Surrogate-model predictions

F-43m ZnS(110) on F-43m TaRuSb(110) was studied in ML-predicted r2SCAN+rVV10, where its work of separation equals 1.36 J/m².

Within ML-predicted r2SCAN+rVV10, a calcium(001) coating on tetragonal zirconia-type hafnium oxide (101) (remark: this method failed a lab check: a work of adhesion's change between two substrates) is found to have a work of separation of 1.24 J/m².

zirconium diboride (0001) [P6/mmm] on top of sodium bromide (110) [Fm-3m] was studied in ML-predicted r2SCAN+rVV10 (remark: this method failed a lab check: work of separation), where its work of separation equals 0.8 J/m².

a sodium(110) coating on TiAl-terminated Ti₃AlC(111) was studied in ML-predicted r2SCAN+rVV10 (remark: this method has passed no lab check, and failed one on pairs that react), where its work of separation equals 1.21 J/m².

Within ML-predicted r2SCAN+rVV10, Pm-3n Mo3Si(111) on P63/mmc Sc2O2S(0001) (remark: this method failed a lab check: work of separation) is found to have a work of separation of 1.95 J/m².

Within ML-predicted r2SCAN+rVV10, pentatungsten trisilicide (101) [I4/mcm] on top of rhodium trifluoride (01-12) [R-3c] (remark: this method failed a lab check: work of separation) is found to have a work of separation of 3.04 J/m².

cobalt aluminide (100) [Pm-3m] on top of NdPt₂(100) [Fd-3m] was studied in ML-predicted r2SCAN+rVV10, where its work of separation equals 4.41 J/m².

Within ML-predicted r2SCAN+rVV10, molybdenum diphosphide (111) [Cmc2₁] on top of diplatinum silicide (112) [I4/mmm] is found to have a work of separation of 2.38 J/m².

a titanium(0001) coating on tungsten disilicide (101) was studied in ML-predicted r2SCAN+rVV10 (remark: this method has passed no lab check, and failed one on pairs that react), where its work of separation equals 4.52 J/m².

Within ML-predicted r2SCAN+rVV10, cesium(100) [Im-3m] on top of copper monotelluride (001) [Pmmn] is found to have a work of separation of 0.87 J/m².

Within ML-predicted r2SCAN+rVV10, lanthanum phosphide (100) [Fm-3m] on top of lithium arsenide (10-11) [P6₃/mmc] is found to have a work of separation of 0.97 J/m².

silver iodide (110) [F-43m] on top of rubidium germanium iodide (110) [Pm-3m] was studied in ML-predicted r2SCAN+rVV10, where its work of separation equals 0.2 J/m².

Within ML-predicted r2SCAN+rVV10, a barium(110) coating on yttrium orthoaluminate (001) (remark: this method failed a lab check: a work of adhesion's change between two substrates) is found to have a work of separation of 0.9 J/m².

P63/mmc Cd(0001) on R-3m NaYS2(10-14) was studied in ML-predicted r2SCAN+rVV10 (remark: this method failed a lab check: work of separation), where its work of separation equals 0.51 J/m².

Pnma Cr3C(010) on I4/mcm Zr2Ni(110) was studied in ML-predicted r2SCAN+rVV10, where its work of separation equals 5.09 J/m².

dihafnium sulfide (0001) [P6₃/mmc] on top of YCu₅(10-10) [P6/mmm] was studied in ML-predicted r2SCAN+rVV10, where its work of separation equals 3.59 J/m².